# Approximate values from a learned model for known or invented materials

When GeAl2As2S2 [P2] is calculated with ML-G0W0 with spin-orbit coupling, the estimated band gap is 2.07 eV.